formula & symmetry & theory & result \\
\hline
Sc$_{4}$Pt$_{2}$Cu$_{3}$ & P2$_{1}$2$_{1}$2 & ML-DFT-r2SCAN & resistivity times mean free path 21.1 ×10⁻¹⁶ Ω m² \\
SrHf(PO$_{4}$)$_{2}$ & C2/m & ML-r²SCAN shifted to the HSE06 gap & refractive index at long wavelengths 1.65 \\